Values estimated by a neural network for possibly hypothetical materials.

amorphous Al0.5Sn0.5O1.5N0.17 gate dielectric on GaN by ML-r2SCAN with hybrid band edges (remark: a learned potential made the glass; this method failed a lab check) => electron injection barrier -0.11 eV